Machine-learning estimates, not calculations

1. bulk 2H-MoS2, Al_Mo-Al_Mo pair: estimated HSE06 binding energy at E_F = the valence band's top 0.24 eV
2. rutile GeO2, N on O's site next to interstitial F: surrogate HSE06 binding energy (positive if they attract) (N_O(+4) + F_i(+1) → N_O–F_i(+5)) 1.9 eV
3. β-Ga2O3 (space group C2/m), As-on-O substitution immediately neighbouring substitutional Ca on the Ga site: estimated HSE06 binding energy (positive if they attract) (As_O(+1) + Ca_Ga(-1) → As_O–Ca_Ga(0)) 0.43 eV
4. α-Al2O3, complex of Ti on the Al site and a Be interstitial: estimated HSE06 binding energy for all-neutral constituents 1.21 eV
5. anatase TiO2, Mg on Ti's site next to Na on Ti's site: ML-HSE06 binding energy (positive if they attract) (Mg_Ti(0) + Na_Ti(+1) → Mg_Ti–Na_Ti(+1)) 0.82 eV
6. diamond cubic Si (space group Fd-3m), interstitial Na next to interstitial vanadium (V, which isn't a vacancy): ML-predicted HSE E_b (energy cost of separating the pair) for (Na_i–vanadium_i)^{••} from Na_i^{•} + vanadium_i^{•} -0.06 eV
7. wurtzite GaN, P_N-Y_Ga pair: ML-predicted HSE06 fixed-charge binding energy (q = +5) 0.24 eV
8. monoclinic HfO2 (space group P21/c), interstitial Co beside Mg substituting for Hf: estimated HSE06 binding energy of the pair in charge state -1 1.15 eV
9. bulk 2H-WS2, K_W substitutional defect next to the C interstitial: ML-estimated HSE06 defect-pair binding energy for K_W(-1) + C_i(+1) → K_W–C_i(0) 2.57 eV
10. zinc-blende GaP, C occupying one Ga site as a nearest neighbour of one Be atom in an interstitial position: estimated HSE06 binding energy (positive if they attract) (C_Ga(0) + Be_i(0) → C_Ga–Be_i(0)) 1.81 eV
11. 4H-SiC (space group P63mc), Br_Si substitution next to a F_C substitution: ML-predicted HSE06 binding energy (positive if they attract) (Br_Si(0) + F_C(+1) → Br_Si–F_C(+1)) 2.54 eV
12. HfZrO4 (space group Pc), Li on Hf's site next to Sc on Hf's site, an ordered alloy: ML-estimated HSE06 binding energy (positive if they attract) (Li_Hf(+1) + Sc_Hf(0) → Li_Hf–Sc_Hf(+1)) 1.04 eV
13. monoclinic ZrO2 (space group P21/c), Be at a Zr site next to an extra, interstitial Li atom: ML-HSE06 binding energy (positive if they attract) (between neutral defects) 4.98 eV
14. cubic Sc2O3 (space group Ia-3), complex of interstitial Mn and interstitial Ni: ML-HSE06 binding energy, neutral complex from neutral partners 0.49 eV
15. zinc-blende InP, Si on the P sublattice adjacent to a single Li interstitial: surrogate HSE06 binding energy for all-neutral constituents 1.79 eV
16. ZB GaAs, Ge occupying one Ga site paired with one Si atom in place of a host As atom at nearest-neighbour distance: ML-estimated HSE06 binding energy in the neutral charge state 1.93 eV
17. α-Ge, P on Ge's site next to S on Ge's site: ML-estimated HSE06 binding energy for E_F pinned at the valence band's top 0.17 eV
18. α-quartz SiO2, Cu_i interstitial next to interstitial O: surrogate HSE06 complex binding energy, Cu_i(+2) + O_i(0) → Cu_i–O_i(+2) 0.51 eV
19. zincite (ZnO), vanadium at an interstitial site complexed with a Na substitutional on Zn: estimated HSE binding energy E_b for Na_Zn^{-1} + vanadium_i^{+3} → (Na_Zn-vanadium_i)^{+2} (positive if bound) 1.91 eV
20. sinoite (Si2N2O), complex of substitutional O on the N sublattice and a S_N substitution: estimated HSE06 pair binding energy at total charge +2 -0.7 eV
21. w-AlN, nearest-neighbor pair of interstitial lithium and a carbon atom occupying an aluminum site: estimated HSE06 binding energy for E_F pinned at mid-gap 0.31 eV
22. hexagonal La2O3, F occupying one O site with one Ga atom in place of a host La atom as its nearest neighbour: ML-HSE06 complex binding energy, F_O(0) + Ga_La(-2) → F_O–Ga_La(-2) 0.45 eV
23. diamond, nearest-neighbour configuration of an extra Cu atom between lattice sites and F at a site normally held by C: surrogate HSE06 binding energy associated with F_C(-1) + Cu_i(0) → F_C–Cu_i(-1) 4.77 eV
24. h-BN (space group P63/mmc), Cd in place of one B atom next to S replacing a N atom: ML-estimated HSE06 binding energy of the neutral pair 4.94 eV
25. rock-salt MgO, extra Fe atom between lattice sites as a nearest neighbour of an extra Mg atom between lattice sites: surrogate HSE06 neutral binding energy 0.71 eV
26. bixbyite In2O3 (space group Ia-3), vacancy of O next to interstitial F: ML-HSE06 binding energy (positive if they attract) (v_O(+2) + F_i(-1) → v_O–F_i(+1)) 1.51 eV
27. zinc-blende ZnTe, interstitial Cl next to interstitial O: estimated HSE06 binding energy with pair and constituents neutral 0.43 eV
28. crystalline InGaZnO4, with Ga and Zn ordered in rows, Ag on In's site next to W on In's site: ML-predicted HSE06 energy lowering upon pairing, Ag_In(-1) + W_In(+3) → Ag_In–W_In(+2) 1.39 eV
29. hafnon, HfSiO4, Ta on Hf's site next to Y on Hf's site: ML-estimated HSE06 binding energy of the complex formed via Ta_Hf(0) + Y_Hf(-1) → Ta_Hf–Y_Hf(-1) 0.05 eV